Q: What does ML-r2SCAN give for the a-SiO₂/a-HfO₂ interface with Sr–Ce oxide interlayer (cation ratio 75:25) (remark: a learned potential made the glass; this method failed a lab check; the HfO2 is largely crystalline)?
A: The V_th shift is -0.91 V.

Q: What does ML-r2SCAN with HSE06's shift give for amorphous Hf46Si27Y27 oxynitride with 47% N (remark: a learned potential made the glass; this method failed a lab check)?
A: The predicted Tauc bandgap E_g is 3.7 eV.